InSrBO$_{4}$ (space group No. 11); ML-r²SCAN; estimated band gap E$_{g}$: 3.25 eV
Rh$_{4}$Pd$_{2}$In$_{3}$Hf$_{5}$ (space group No. 129); ML-r²SCAN; estimated band gap E$_{g}$: 0.00 eV